A fitted model's guesses for materials that may not exist (not first-principles results).

## orthorhombic Al₂CuRbTe₄ (space group #40), Cl in an interstitial position (Clᵢ)
an ML model of the study of a defect (r2SCAN+rVV10, against HSE06's band edges) results
remark: further charges may be stable
E_f(defect) at E_F = (E_V + E_C)/2 for the most favorable chemical potentials: 1.36 eV

## Ca6Sn2O (space group Fm-3m), interstitial Ag
an ML model of the study of a defect (r2SCAN, against HSE06's band edges) results
remark: further charges may be stable
E_f(defect) at E_F = (E_V + E_C)/2 for the most favorable chemical potentials: 2.19 eV

## rhombohedral CuBiSe₂ (space group #166), Se vacancy (V(Se)), in the growth that favours it most
ML-r2SCAN+rVV10 with HSE06 band edges results
remark: further charges may be stable
midgap formation energy: 1.63 eV

## rhombohedral AlZnPS (space group #160), substitutional Sn on the S site (Sn(S))
an ML model of the study of a defect (r2SCAN, against HSE06's band edges, with one trapped carrier's self-interaction removed) results
remark: further charges may be stable
E_f(defect) at E_F = (E_V + E_C)/2 for the most favorable chemical potentials: 2.72 eV

## triclinic Pb₃In₄O₁₂ (space group #1), In vacancy (V(In)), in the growth that favours it most
ML-r2SCAN with HSE06 band edges results
remark: further charges may be stable
midgap formation energy: 3.56 eV

## orthorhombic CdHgS₂ (space group #33), H in an interstitial position (Hᵢ), in the growth that favours it most
ML-r2SCAN+rVV10 with HSE06 band edges results
remark: further charges may be stable
midgap formation energy: 0.73 eV

## cubic VAg₃Te₄ (space group #215), vanadium interstitial, in the growth that favours it most
ML-r2SCAN with HSE06 band edges results
remark: further charges may be stable
midgap formation energy: 1.65 eV

## orthorhombic SnBe₂GeP₄ (space group #17), substitutional Ir on the Be site (Ir(Be)), in the growth that favours it most
ML-r2SCAN with HSE06 band edges results
remark: further charges may be stable
midgap formation energy: 2.52 eV